These calculated values have been blurred a little, so none is exact

[approximate HSE06] zinc-blende CdTe, Ag on Cd's site next to Ga on Cd's site: neutral complex dissociation energy = 1.18 eV
[approximate HSE06] diamond-cubic Ge [Fd-3m], boron replacing a germanium atom paired with substitutional silicon on the germanium sublattice: binding energy of the neutral pair = -0.69 eV
[approximate HSE06] β-Ga2O3, Ti at a Ga site paired with Zn replacing a Ga atom: complex binding energy for total charge 0 = 1.15 eV
[approximate HSE06] monoclinic ZrO2, Mg_Zr-Ti_Zr complex: binding energy of the -3 complex = -0.22 eV
[approximate HSE06] 4H-SiC, phosphorus in place of one carbon atom next to a vacancy on the silicon site (remark: P_C–v_Si can rearrange into a lower defect; v_Si(-4) may not be converged; v_Si can rearrange into a lower defect): Fermi-level-dependent binding energy at the conduction band's bottom = 3.55 eV
[approximate HSE06] monoclinic HfO2, complex of C at an O site and substitutional Y on the Hf sublattice: association energy for C_O(+1) + Y_Hf(-1) → C_O–Y_Hf(0) = -0.24 eV
[approximate HSE06] zinc-blende ZnTe, single H interstitial with a single H interstitial as its nearest neighbour: pair binding energy for a Fermi level at the conduction band's bottom = 0.9 eV
[approximate HSE06] diamond cubic Si [Fd-3m], substitutional Al on the Si sublattice paired with Sb on the Si site: equilibrium binding energy at the valence band's top = 0.9 eV
[approximate HSE06] HfSiO4 [I41/amd], Al_Si substitution next to a B atom occupying a Si site (remark: Al_Si–B_Si can rearrange into a lower defect): binding energy for all-neutral constituents = 1.16 eV
[approximate HSE06] wurtzite GaN, one Zn atom in place of a host Ga atom directly beside substitutional C on the Ga site: Fermi-level-dependent binding energy at the conduction band's bottom = 0.56 eV
[approximate HSE06] BN [F-43m], complex of a single H interstitial and C on the B sublattice at nearest-neighbour separation: pair binding energy at total charge +1 = 1.65 eV
[approximate HSE06] rutile SnO2 [P42/mnm], Al on Sn's site next to In on Sn's site: binding energy associated with Al_Sn(-1) + In_Sn(-1) → Al_Sn–In_Sn(-2) = -0.61 eV
[approximate HSE06] α-Al2O3, single Al vacancy adjacent to an empty O lattice site (remark: v_Al can rearrange into a lower defect): association energy for v_Al(-2) + v_O(+2) → v_Al–v_O(0) = 2.94 eV
[approximate HSE06] zinc-blende SiGe, nearest-neighbour configuration of a vacancy on the Ge sublattice and B occupying one Si site, an ordered alloy (remark: B_Si–v_Ge(-1) can rearrange into a lower defect; B_Si(-1) can rearrange into a lower defect; v_Ge(0) can rearrange into a lower defect): energy released by the reaction B_Si(-1) + v_Ge(0) → B_Si–v_Ge(-1) = 0.23 eV
[approximate HSE06] zinc-blende InP [F-43m], Mg atom occupying an In site beside a Mg atom occupying an In site (remark: the host may rearrange around Mg_In–Mg_In(0)): E_B (neutral) = -0.19 eV
[approximate HSE06] rock-salt MgO, Na-on-Mg substitution and Li at a site normally held by Mg side by side: binding energy (positive if they attract) (between neutral defects) = 0.92 eV
[approximate HSE06] wurtzite ZnO, nearest-neighbour configuration of the In_Zn substitutional defect and Na on the Zn sublattice (remark: a level of Na_Zn may be missing): binding energy at E_F = mid-gap = 0.54 eV
[approximate HSE06] β-Si3N4, vacancy on the Si site paired with an O_i interstitial (remark: v_Si–O_i(-1) can rearrange into a lower defect; v_Si–O_i can rearrange into a lower defect; v_Si can rearrange into a lower defect): energy gain upon v_Si(-1) + O_i(0) → v_Si–O_i(-1) = 2.24 eV
[approximate HSE06] sinoite (Si2N2O), complex of a C atom occupying a N site and a P_Si substitution: binding energy (positive if they attract) (C_N(-1) + P_Si(-1) → C_N–P_Si(-2)) = -0.33 eV
[approximate HSE06] bulk 2H-WS2, Nb occupying one W site paired with substitutional C on the S site at nearest-neighbour distance: binding energy (attraction positive) for C_S(0) + Nb_W(-1) → C_S–Nb_W(-1) = -0.23 eV
[approximate HSE06] zinc-blende AlAs [F-43m], Be substituting for Al and the V_As defect on neighbouring sites: binding energy (positive if they attract) (Be_Al(-1) + v_As(+3) → Be_Al–v_As(+2)) = 1.88 eV
[approximate HSE06] c-In2O3, Si on In's site next to interstitial H: binding energy (positive if they attract) (Si_In(+1) + H_i(+1) → Si_In–H_i(+2)) = 0.26 eV
[approximate HSE06] diamond, substitutional Al on the C site with O substituting for C as its nearest neighbour: association energy for Al_C(-1) + O_C(-1) → Al_C–O_C(-2) = 2.81 eV
[approximate HSE06] alpha-quartz SiO2, Sn on Si's site next to Zr on Si's site: binding energy for Sn_Si(0) + Zr_Si(0) + h⁺ → Sn_Si–Zr_Si(+1) = 0.55 eV